MgCu (space group P4/nmm) / ML-DFT (r2SCAN) / E_f: -0.03 eV atom⁻¹
ordered Na0.5Li0.5ZnGaSi3S3 (space group C2/m) / ML-r2SCAN+rVV10 / E_f: -0.70 eV atom⁻¹
Ba3Zn8Bi (space group P3m1) / ML-DFT (r2SCAN) / E_f: -0.23 eV atom⁻¹
La4Y4FeNi7 (space group P4mm) / ML-DFT (r2SCAN) / E_f: -0.18 eV atom⁻¹